Surrogate-model predictions

Task: estimate the ML-predicted HSE result for B on Si's site next to Mg on Si's site in 4H-SiC (space group P63mc).
Answer: Eb (energy released on pairing) for (B_{Si}-Mg_{Si})^{2-} formed from B_{Si}^{-} + Mg_{Si}^{-} -0.02 eV

Task: estimate the ML-predicted HSE result for a vacancy of Hf next to interstitial O in monoclinic HfO2 (space group P21/c) (remark: shallow levels aren't counted).
Answer: (0/2−) thermodynamic transition level above the valence band edge 1.98 eV